Estimates for ideal, clean interfaces

| Compound | Theory | Remark | Result |
|---|---|---|---|
| CoB (001) (Pnma)/SrO (100) (Fm-3m) interface | ML-estimated r2SCAN+rVV10 | this method failed a lab check: work of separation | work per unit area to separate the interface into two free surfaces 1.11 J/m2 |
| Cu (111) (Fm-3m)/BaCl<sub>2</sub> (001) (Pnma) interface | ML-estimated r2SCAN+rVV10 | this method failed a lab check: work of separation | work per unit area to separate the interface into two free surfaces 0.54 J/m2 |
| ThN (111) (Fm-3m)/HfIr<sub>3</sub> (111) (Pm-3m) interface | ML-estimated r2SCAN+rVV10 | - | work per unit area to separate the interface into two free surfaces 4.42 J/m2 |
| ZrNi<sub>3</sub> (10-10) (P6<sub>3</sub>/mmc)/Mo (100) (Im-3m) interface | ML-estimated r2SCAN+rVV10 | - | work per unit area to separate the interface into two free surfaces 4.66 J/m2 |
| MoP (10-10) (P-6m2)/HoHg (111) (Pm-3m) interface | ML-estimated r2SCAN+rVV10 | - | work per unit area to separate the interface into two free surfaces 2.74 J/m2 |
| Pnma Mg2SiO4(100) on Pbam Ca2SnO4(010) | ML-estimated r2SCAN+rVV10 | - | work per unit area to separate the interface into two free surfaces 1.93 J/m2 |
| VRh<sub>3</sub> (110) (Pm-3m)/Cu<sub>2</sub>WS<sub>4</sub> (001) (I-42m) interface | ML-estimated r2SCAN+rVV10 | this method failed a lab check: work of separation | work per unit area to separate the interface into two free surfaces 1.87 J/m2 |
| P4/nmm HfSiS(001) on R-3c AlF3(01-12) | ML-estimated r2SCAN+rVV10 | this method failed a lab check: work of separation | work per unit area to separate the interface into two free surfaces 0.54 J/m2 |
| Pt (001)–MoO<sub>2</sub> (010) (tugarinovite structure) interface | ML-estimated r2SCAN+rVV10 | this method has passed no lab check, and failed one on pairs that react | reversible work per unit area to separate the interface into two free surfaces 1.62 J/m2 |
| NdZn (110) (Pm-3m)/FeAs<sub>2</sub> (010) (Pnnm) interface | ML-estimated r2SCAN+rVV10 | this method failed a lab check: work of separation | work per unit area to separate the interface into two free surfaces 2.08 J/m2 |
| Fm-3m Th(110) on Pnma YF3(010) | ML-estimated r2SCAN+rVV10 | this method failed a lab check: work of separation | work per unit area to separate the interface into two free surfaces 0.67 J/m2 |
| Im-3m Nb(110) on P-4m2 InGaSb2(100) [zincblende (110)] | ML-estimated r2SCAN+rVV10 | this method failed a lab check: work of separation | work per unit area to separate the interface into two free surfaces 2.4 J/m2 |